Estimated by a model fitted to DFT

According to ML-r²SCAN+rVV10, LaGaO3 (010) covered by CuPd (110) (remark: this method failed a lab check: a work of adhesion's change between two substrates) has a work of separation of 1.88 J/m^2.
According to ML-r²SCAN+rVV10, Cmc2_1 Bi2GeO5 (100) grown on Pnma Cs2S (100) has a work of separation of 0.32 J/m^2.
According to ML-r²SCAN+rVV10, β-silicon nitride-structured Si3N4 (0001) covered by Ca (001) (remark: this method failed its lab check) has a work of separation of 2.24 J/m^2.
At the ML-r²SCAN+rVV10 level, P-31m CaSb2O6(11-20) on Pnma Ca2Sn(100) shows a work of separation of 2.32 J/m^2.
According to ML-r²SCAN+rVV10, Fm-3m Pd (100) grown on P6_3/mmc Ti2GaN (10-10) has a work of separation of 3.04 J/m^2.
At the ML-r²SCAN+rVV10 level, P6_3mc BeO (10-10) grown on R-3m RbPrSe2 (10-14) shows a work of separation of 0.78 J/m^2.
According to ML-r²SCAN+rVV10, Fm-3m Ni (100) grown on I4/mmm NbPd3 (001) has a work of separation of 5.16 J/m^2.
According to ML-r²SCAN+rVV10, Pm-3m SrHg (110) grown on Pnma PtSi (100) has a work of separation of 2.19 J/m^2.
At the ML-r²SCAN+rVV10 level, P63/mmc TiSe(10-10) on C2/c BiO2(11-1) (remark: this method failed a lab check: work of separation) shows a work of separation of 4.17 J/m^2.
According to ML-r²SCAN+rVV10, P6_3/mmc Hf2S (0001) grown on Fm-3m ThN (111) has a work of separation of 3.56 J/m^2.
At the ML-r²SCAN+rVV10 level, Pnma GaO2H (100) grown on F-43m CdTe (100) shows a work of separation of 0.44 J/m^2.
According to ML-r²SCAN+rVV10, I4/mmm Pt2Si (112) grown on Cmcm ScGe (010) has a work of separation of 2.78 J/m^2.
At the ML-r²SCAN+rVV10 level, P6_3/mmc TaS2 (0001) grown on Pbcn CaNb2O6 (100) (remark: this method failed a lab check: work of separation) shows a work of separation of 0.6 J/m^2.
At the ML-r²SCAN+rVV10 level, Fm-3m Th (111) grown on Fm-3m ThN (100) shows a work of separation of 2.13 J/m^2.
According to ML-r²SCAN+rVV10, F-43m ZnSe(110) on R-3c AlF3(10-14) has a work of separation of 0.53 J/m^2.
According to ML-r²SCAN+rVV10, R3m MoS2 (0001) grown on Cmcm DyCl3 (001) has a work of separation of 0.18 J/m^2.
At the ML-r²SCAN+rVV10 level, P63/mmc Os(10-10) on I4/mmm Ba2ZnN2(001) (remark: this method failed a lab check: work of separation) shows a work of separation of 2.87 J/m^2.
According to ML-r²SCAN+rVV10, I4/mmm TiGa3(112) on R-3m Y2C(0001) has a work of separation of 2.53 J/m^2.
At the ML-r²SCAN+rVV10 level, Pm-3m YAg (110) grown on Pnma Ru2Si (010) shows a work of separation of 3.36 J/m^2.
According to ML-r²SCAN+rVV10, Fm-3m VN(100) on Pm-3n Nb3Pt(110) has a work of separation of 3.81 J/m^2.
According to ML-r²SCAN+rVV10, P6_3/mmc Er (10-10) grown on Fm-3m BaO (100) (remark: this method failed a lab check: work of separation) has a work of separation of 1.24 J/m^2.
According to ML-r²SCAN+rVV10, Fm-3m ScSe(100) on Pm-3n V3Si(100) has a work of separation of 1.87 J/m^2.
According to ML-r²SCAN+rVV10, PtSi (111) covered by La (111) (remark: this method has passed no lab check, and failed one on pairs that react) has a work of separation of 3.11 J/m^2.
At the ML-r²SCAN+rVV10 level, P6/mmm ZrB2 (10-11) grown on P-31m Ta2N (11-2-1) shows a work of separation of 3.75 J/m^2.